Rough figures, taken from calculations and perturbed at random.

Question: For B$_{6}$O(01$\bar{1}$2)/TiO$_{2}$(112) [I4$_{1}$/amd], what is the work of separation in approximate r2SCAN+rVV10? Answer: 2.1 J/m².
We consider interstitial Li at the Ge/Si(001) interface (0.84·10¹⁴ at./cm²), for which the approximate r²SCAN segregation energy (from the interior of Ge) is -0.1 eV.
Density functional theory with approximate HSE06 puts the transition level above valence band (+2/+1) for a native oxygen interstitial in monoclinic HfO$_{2}$ (No. 14) at about 0.98 eV.
The approximate r2SCAN+rVV10 work of separation for ZrSi$_{2}$(010)/fcc Co(100) is about 5.47 J/m².
In this work, the upper bound on the migration barrier (in all three dimensions) for vacancy-assisted diffusion of substitutional platinum on ruthenium sites in Ru at the approximate r²SCAN level is 2.4 eV.
Q: What is the approximate r²SCAN upper bound on the migration barrier (in all three dimensions) for diffusion of interstitial fluorine in rutile GeO$_{2}$ (+1 charge state)? A: about 1.9 eV.
Within approximate HSE06, the transition level below conduction band (+2/+1) for magnesium-site boron paired with a magnesium vacancy defect in MgO comes to 6.1 eV.
Approximate HSE06 predicts the migration barrier (within the (0 0 1) plane) for diffusion of interstitial oxygen in hexagonal BN (neutral) to be about 0.48 eV.
